Estimated by a model fitted to DFT

formula & functional & W_sep [J m-2] \\
\hline
hexagonal zirconium(10-10) grown on tetragonal Ta2Ni(101) & ML-r2SCAN+rVV10 & 4.6 \\